Machine-learning estimates for known or invented materials (not simulated directly)

| Crystal | Method | Remark | E_c − E_F at the interface [eV] |
|---|---|---|---|
| Ta₂C(0001)/V₂O₅(001) | ML-r2SCAN+rVV10 with HSE06 band edges | this method failed a lab check | 0.24 |
| HfN(100)/FeP₂(001) | ML-r2SCAN+rVV10 with HSE06 band edges | this method failed a lab check | 0.92 |